These calculated values have been blurred a little, so none is exact

m-hafnium(IV) oxide, nearest-neighbor Ca_{Hf}–Lu_{Hf} pair / approximate hybrid DFT (HSE06) / pair binding energy (energy released on pairing) for (Ca_{Hf}–Lu_{Hf})′′′ from Ca_{Hf}′′ + Lu_{Hf}′ -0.57 eV
monoclinic zirconium(IV) oxide (P2_1/c), nearest-neighbor Sr_{Zr}–Ti_{Zr} pair / approximate hybrid DFT (HSE06) / pair binding energy (energy released on pairing) for Fermi energy at the conduction band edge -0.33 eV